Neural-network predictions (not calculations).

## actinium yttrium oxide AcYO3 [Pnma]
ML-HSE results
predicted SOC-corrected band gap: 6.05 eV

## Na2SbIrPtS3 [C2/c]
ML-r²SCAN+rVV10 results
predicted SOC-corrected band gap: 0.81 eV

## GaRhSb2 [Pnnm]
ML-r²SCAN results
predicted SOC-corrected band gap: 0.00 eV

## Pu2(GeN2)N2 [Pm-3m]
ML-r²SCAN results
predicted SOC-corrected band gap: 0.00 eV